A fitted model's guesses for real and hypothetical materials (not first-principles results).

CuNiO₂ (Cmme, #67), at 300 K
functional: ML-r2SCAN
specific-heat-weighted anharmonic phonon linewidth in percent of frequency: 1.5

Ba6Si5Se15 (Ama2), at 300 K
functional: ML-r2SCAN+rVV10
specific-heat-weighted anharmonic phonon linewidth in percent of frequency: 3.0

Dy2ZnO4 (Pnma), at 300 K
functional: ML-r2SCAN
specific-heat-weighted anharmonic phonon linewidth in percent of frequency: 2.8

Gd₃GeCrS₇ (P1, #1), at 300 K
functional: ML-r2SCAN
specific-heat-weighted anharmonic phonon linewidth in percent of frequency: 2.1

Sc2S3 (R-3), at 300 K
functional: ML-r2SCAN+rVV10
specific-heat-weighted anharmonic phonon linewidth in percent of frequency: 1.4

Ca₂SnO₂S₂ (C2/m, #12), at 300 K
functional: ML-r2SCAN
specific-heat-weighted anharmonic phonon linewidth in percent of frequency: 3.2

Y₂Ge₃Te₆ (R3m, #160), at 300 K
functional: ML-r2SCAN+rVV10
specific-heat-weighted anharmonic phonon linewidth in percent of frequency: 2.2

CuZnBSe₃ (Cm, #8), at 300 K
functional: ML-r2SCAN
specific-heat-weighted anharmonic phonon linewidth in percent of frequency: 1.8

TbF2Br (R-3m), at 300 K
functional: ML-r2SCAN+rVV10
specific-heat-weighted anharmonic phonon linewidth in percent of frequency: 2.2

Sr2PtWO6 (C2/m), at 300 K
functional: ML-r2SCAN
specific-heat-weighted anharmonic phonon linewidth in percent of frequency: 2.7

Tl₂MnSbO₆ (P1, #1), at 300 K
functional: ML-r2SCAN+U
specific-heat-weighted anharmonic phonon linewidth in percent of frequency: 4.2

Li₉Mn₁₀O₂₀ (P1̄, #2), at 300 K
functional: ML-r2SCAN
specific-heat-weighted anharmonic phonon linewidth in percent of frequency: 3.9